Neural-network predictions for known or invented materials (not first-principles results).

## amorphous Ag3Se97
ML-r²SCAN+rVV10 results
remark: a learned potential made the glass
Young's modulus E: 13.3 GPa

## 27.4In2O3·39.5HfO2·33.1SiO2 glass
ML-r²SCAN+rVV10 results
remark: a learned potential made the glass
Young's modulus E: 104 GPa

## Ta52N48 glass
ML-r2SCAN results
remark: a learned potential made the glass; the modulus is about 15% above a fully relaxed glass's
Young's modulus E: 231 GPa

## amorphous Ge48As6Se46
ML-r²SCAN+rVV10 results
remark: a learned potential made the glass
Young's modulus E: 31.6 GPa

## 48.7HfO2·16La2O3·12.2Al2O3·23.1ZrO2 glass
ML-r²SCAN+rVV10 results
remark: a learned potential made the glass
Young's modulus E: 121 GPa

## amorphous Al74Zr13Si13 oxynitride with 39% N
ML-r²SCAN+rVV10 results
remark: a learned potential made the glass
Young's modulus E: 175 GPa

## amorphous Hf86Al8Zr6 oxide
ML-r²SCAN+rVV10 results
remark: a learned potential made the glass
Young's modulus E: 152 GPa

## Ge29P9Te43S19 glass
ML-r²SCAN+rVV10 results
remark: a learned potential made the glass
Young's modulus E: 22.4 GPa

## 50HfO2·41.3BaO·8.7Al2O3 glass
ML-r²SCAN+rVV10 results
remark: a learned potential made the glass
Young's modulus E: 75 GPa

## amorphous Si74Ni26 at 2.463 g/cm³
ML-r²SCAN+rVV10 results
remark: a learned potential made the glass
Young's modulus E: 129 GPa

## Sn53Si22Te14Se11 glass
ML-r²SCAN+rVV10 results
remark: a learned potential made the glass
Young's modulus E: 43.0 GPa

## amorphous Te51La35Bi14 oxide
ML-r²SCAN+rVV10 results
remark: a learned potential made the glass
Young's modulus E: 45.7 GPa

## amorphous Zn73Zr27 oxide
ML-r²SCAN+rVV10 results
remark: a learned potential made the glass
Young's modulus E: 102 GPa

## amorphous Zn55Sn24Ga21 oxide
ML-r²SCAN+rVV10 results
remark: a learned potential made the glass
Young's modulus E: 108 GPa

## P7Te12Se81 glass
ML-r²SCAN+rVV10 results
remark: a learned potential made the glass
Young's modulus E: 13.3 GPa

## Ge7Te74S19 glass
ML-r²SCAN+rVV10 results
remark: a learned potential made the glass
Young's modulus E: 18.6 GPa

## 56ZnO·24MgO·10SnO2·10WO3 glass
ML-r²SCAN+rVV10 results
remark: a learned potential made the glass
Young's modulus E: 100 GPa

## Sn10Ge90 glass
ML-r²SCAN+rVV10 results
remark: a learned potential made the glass
Young's modulus E: 74 GPa

## Ge17Si9Te74 glass
ML-r²SCAN+rVV10 results
remark: a learned potential made the glass
Young's modulus E: 19.0 GPa

## amorphous In59Nb25Zn8Mg8 oxide
ML-r²SCAN+rVV10 results
remark: a learned potential made the glass
Young's modulus E: 101 GPa

## Si2Se98 glass
ML-r²SCAN+rVV10 results
remark: a learned potential made the glass
Young's modulus E: 11.3 GPa

## 68.4ZnO·29.6In2O3·2Ga2O3 glass
ML-r²SCAN+rVV10 results
remark: a learned potential made the glass
Young's modulus E: 101 GPa

## Hf0.56La0.44O0.835N0.63 glass
ML-r²SCAN+rVV10 results
remark: a learned potential made the glass
Young's modulus E: 107 GPa

## Si13C80N7 glass (density 2.285 g/cm³)
ML-r²SCAN+rVV10 results
remark: a learned potential made the glass
Young's modulus E: 221 GPa

## In6Te94 glass
ML-r²SCAN+rVV10 results
remark: a learned potential made the glass
Young's modulus E: 19.8 GPa

## 75ZnO·20GeO2·5SiO2 glass
ML-r²SCAN+rVV10 results
remark: a learned potential made the glass
Young's modulus E: 84 GPa

## non-crystalline Re65Nb28Ti7
ML-r2SCAN results
remark: a learned potential made the glass; the modulus is about 15% above a fully relaxed glass's
Young's modulus E: 187 GPa

## 66.7SrO·28.7Al2O3·4.7P2O5 glass
ML-r²SCAN+rVV10 results
remark: a learned potential made the glass
Young's modulus E: 70 GPa

## amorphous Ta85Hf8Ti7 oxide
ML-r²SCAN+rVV10 results
remark: a learned potential made the glass
Young's modulus E: 96 GPa

## non-crystalline Co52Fe42B6
ML-r2SCAN results
remark: a learned potential made the glass; the modulus is about 15% above a fully relaxed glass's
Young's modulus E: 158 GPa

## 72.4Ta2O5·18.1Al2O3·9.5TiO2 glass
ML-r²SCAN+rVV10 results
remark: a learned potential made the glass
Young's modulus E: 94 GPa

## amorphous In43Ga36Ti21 oxide
ML-r²SCAN+rVV10 results
remark: a learned potential made the glass
Young's modulus E: 112 GPa